Q: What does ML-r2SCAN with HSE06 band edges give for Cr on Cu's site in CuZn2AlSe4 (I-4) (remark: further charges may be stable)?
A: The (1+/0) defect level above the top of the valence band is 1.11 eV.

Q: What does ML-r2SCAN+rVV10 give for monoclinic GeMoO5 (C2/c)?
A: The hole effective mass is 2.72 m_0.

Task: estimate the ML-r2SCAN+rVV10 result for I4/mcm Ni2B(101) on Fm-3m LaS(100), fit 2 (remark: this method failed a lab check).
Answer: work per unit area to separate the interface into two free surfaces 2.42 J m⁻²

Q: What does ML-r2SCAN+rVV10 with HSE06 band edges give for S on the Cd site in tetragonal BeCdS2 (I-42d) (under the most favorable growth conditions for the defect) (remark: further charges may be stable)?
A: The formation energy with the Fermi level at midgap is 1.93 eV.